Neither calculated nor measured, every value below is a machine-learned model's estimate of what the named method would find. Some random noise has been added.

With ML-r²SCAN, the energy of segregation (dopant at the optimal interface site minus dopant in the semiconductor) for a single S atom replacing Si at the boundary between Si(111) and a film of VGe₂ (remark: an idealized interface) is -2.50 eV.
If ML-r²SCAN is used for Ni₃Ge (Cu3Au type) on Ge(001) with one Be atom in place of a host Ge atom at the interface (remark: an idealized interface), the resulting dopant segregation energy is -1.14 eV.
Density functional theory with ML-r²SCAN puts the segregation energy (final minus initial energy as the dopant leaves the semiconductor interior for the best interface site) for the Mn interstitial at the junction of NbB₂ and Si(110) (remark: an idealized interface) at -2.4 eV.
Here the best-site segregation energy for an interface between V₃Si and SiGe(001) containing Nb at an interstitial site (remark: an idealized interface) is given by ML-r²SCAN as about -2.6 eV.
Going by ML-r²SCAN, the best-site segregation energy for an extra vanadium atom between lattice sites in the interfacial region of Ta₂Si/Si(001) (remark: an idealized interface) should be -2.24 eV.
The ML-r²SCAN result for the segregation energy (minimum dopant energy over interface sites minus its energy within the semiconductor) of As on a host lattice site at the buried interface of TiN (rock salt)-covered Si(110) (remark: an idealized interface) is about -1.16 eV.
If ML-r²SCAN is used for a single O interstitial at the interface of Si(001) with an overlayer of NbPtSi (relaxed from COD 1522281) (remark: an idealized interface), the resulting segregation energy (energy change on moving the dopant from inside the semiconductor to its most stable interface site) is -0.60 eV.
[ML-r²SCAN] The interfacial segregation energy for the Sc_i defect at the interface of Si(001) with an overlayer of amorphous HfO₂ (remark: an idealized interface; a learned potential made the glass) is -4.3 eV.
Next is a single O interstitial at the interface of Si(001) with an overlayer of Os (remark: an idealized interface), where ML-r²SCAN puts the segregation energy per dopant atom at -1.1 eV.
For an interface between Zr₅Ge₃ and Si(001) containing an extra Cl atom between lattice sites (remark: an idealized interface), ML-r²SCAN gives the bulk-to-interface segregation energy as -4.3 eV.
